Rough figures, taken from calculations and perturbed at random

Within approximate r²SCAN, interstitial platinum (Ptᵢ) diffusion in cuprous oxide [Pn3̄m, no. 224] (cuprite, q = 0) (remark: The lowest form's or the saddle's largest moves, in the smaller cell and then in HSE06, add up to over 0.8 Å, so HSE06's value is less sure) is found to have a 3D migration barrier of 0.17 eV.

Hf migration by the interstitial mechanism in SiGe [F-43m] (ordered zinc-blende, charge +1, unpaired electrons: 3) was studied in approximate r²SCAN (remark: If the spin changes on the way, to 1 unpaired electrons, the barrier in r2SCAN could be as low as 1.88 eV; If the spin changes on the way, to 1 unpaired electrons, the barrier in HSE06 could be as low as 1.95 eV), where its 3D migration barrier equals 2.47 eV.

Interstitial germanium (Geᵢ) diffusion in boron arsenide [F4̄3m, no. 216] (zinc-blende, q = +2) was studied in approximate r²SCAN (remark: In r2SCAN a form with the displaced host atom further from the guest, or the host further rearranged, lies up to 0.7 eV below the lowest compact form), where its 3D migration barrier equals 2.36 eV.

Within approximate r²SCAN, Zr migration by the interstitial mechanism in SiC [F-43m] (3C, charge +2) (remark: If the spin changes on the way, to 2 unpaired electrons, the barrier in r2SCAN could be as low as 1.84 eV) is found to have a 3D migration barrier of 2.02 eV.